Predictions of a model fitted to DFT (not calculations)

compound, method, γ_int [J m-2]
diamond(110) contacted by NbIr, ML-DFT (r2SCAN), 4.0
O-terminated diamond(111) contacted by Sc₃CoC₄, ML-DFT (r2SCAN), -5.9
In₂AsP(110) contacted by Ti₃SiC₂, ML-DFT (r2SCAN), -0.8
6H-SiC(0001̄) contacted by Pd₂Si, ML-DFT (r2SCAN), 1.8
Ge(111) contacted by LaZn, ML-DFT (r2SCAN), -1.3
InAlAs₂(110) contacted by NiGe, ML-DFT (r2SCAN), 1.0
α-Ga₂O₃(0001) contacted by MgPd, ML-DFT (r2SCAN), -1.1
Pd2Ga on diamond(001), ML-DFT (r2SCAN), 4.7
GaAs(110) contacted by ScRu, ML-DFT (r2SCAN), -0.4
AlN(0001̄) contacted by ScSb, ML-DFT (r2SCAN), 1.6
AlGaAs₂(001) contacted by ZrNi₂Ga, ML-DFT (r2SCAN), 0.4
β-Ga₂O₃(001) contacted by ZrCr₂, ML-DFT (r2SCAN), -2.1
AlGaN₂(0001̄) contacted by Nb₂Se, ML-DFT (r2SCAN), 0.8
Ti3Cu4 on GaSb(001), ML-DFT (r2SCAN), 0.1
Nb3In on CdSe(000-1), ML-DFT (r2SCAN), 0.1
4H-SiC(0001̄) contacted by Hf₅Ge₃, ML-DFT (r2SCAN), 1.8
AlGaSb₂(001) contacted by HfSi₂, ML-DFT (r2SCAN), 0.6
CdZnTe₂(001) contacted by Sc₃RuC₄, ML-DFT (r2SCAN), -0.3
BAs(001) contacted by CrPt₃, ML-DFT (r2SCAN), 0.7
Pd3P on 3C-SiC(001), ML-DFT (r2SCAN), 1.0
BeTe(110) contacted by ZrPt₃, ML-DFT (r2SCAN), 1.1
3C-SiC(110) contacted by HfSi₂, ML-DFT (r2SCAN), 2.2
SiGe(001) contacted by Ta₂Ni, ML-DFT (r2SCAN), 0.4
H-terminated diamond(001) contacted by AuSn, ML-DFT (r2SCAN), 0.7
Rh3Se8 on GaN(000-1), ML-DFT (r2SCAN), 1.6
Ti2Pd3 on InGaP2(001), ML-DFT (r2SCAN), 0.0
Be on GaAs(110), ML-DFT (r2SCAN), 1.8
Si(111) contacted by Cr, ML-DFT (r2SCAN), 0.7
CdZnTe₂(001) contacted by ScGa₃, ML-DFT (r2SCAN), 0.1
AlP(001) contacted by LaZn₅, ML-DFT (r2SCAN), 0.4
BAs(001) contacted by PdGa₅, ML-DFT (r2SCAN), 0.4
WRh3 on Si(110), ML-DFT (r2SCAN), -0.8